Surrogate-model predictions

Calculations on Hf(0001) bonded to SnO(001) with ML-predicted r2SCAN+rVV10 (remark: this method failed a lab check: a work of adhesion's change between two substrates) yield an interface separation energy of 1.55 J/m^2.